Estimates from a network trained on simulations

crystal	space group	case	method	remark	acceptor ionization energy (1-/0) [eV]
icosahedral boron arsenide (B6As)	-	O replacing As	ML-r²SCAN with HSE06 band edges	further charges may be stable	2.43
MgCdSi2P4	I-4	C on P's site	ML-DD-RSH-CAM	further charges may be stable	0.31
C10H4S4	C2221	C on H's site	ML-HSE06	further charges may be stable	1.87
Al5As3S3	Pc	S on Al's site	ML-HSE06	further charges may be stable	1.17
Al4IBr3F16	P21/c	F self-interstitial	ML-DD-RSH-CAM	further charges may be stable	2.95
KRbZn4Ga2S8	P-1	Mg replacing Ga	ML-r²SCAN with HSE06 band edges	further charges may be stable	0.80
InAs	P63mc	Mg on In's site	ML-DD-RSH-CAM	further charges may be stable	0.01
ordered Mg0.75Zn0.25O	P-43m	Li replacing Mg	ML-r²SCAN with HSE06 band edges	further charges may be stable	1.75
BaZnP2O7	P-1	N on O's site	ML-HSE06	further charges may be stable	2.25
ordered AlSb0.125As0.875	F-43m	Si replacing Sb	ML-HSE06	further charges may be stable	0.27
CuRhS2	P21/m	Zn on Cu's site	ML-HSE06	further charges may be stable	1.55
Ag3AlTe3	P21/c	Al on Te's site	ML-HSE06	further charges may be stable	0.65
SiS2	Ibam	I replacing S	ML-DD-RSH-CAM	further charges may be stable	3.49
Ti3O3N2	Cm	Cr on Ti's site	ML-HSE06	further charges may be stable	1.34
C2SnO4	I4/mmm	N on O's site	ML-r²SCAN with HSE06 band edges	further charges may be stable	1.09
Al2ZnGa2P2S4	Pca21	S vacancy	ML-r²SCAN with HSE06 band edges	further charges may be stable	2.34
CdV2O6	C2/m	Ni replacing vanadium	ML-r²SCAN with HSE06 band edges	further charges may be stable	2.07
YPtSb	F-43m	C on Sb's site	ML-HSE06	further charges may be stable	0.00
YAgSe2	P212121	F replacing Se	ML-r²SCAN with HSE06 band edges	further charges may be stable	1.79
Suzuki phase Na6CdCl8	-	Li replacing Cd	ML-DD-RSH-CAM	further charges may be stable	2.24
Na3AgO2	Ibam	interstitial H	ML-HSE06	further charges may be stable	1.93
Cu2HgGeS4	I-42m	Li replacing Hg	ML-HSE06	further charges may be stable	0.04
LiHg2GaS4	I-42m	N on S's site	ML-DD-RSH-CAM	further charges may be stable	1.14
AgCuZnSnS4	I-4	Cu-on-Zn antisite defect	ML-r²SCAN+rVV10 with HSE06 band edges	further charges may be stable	0.34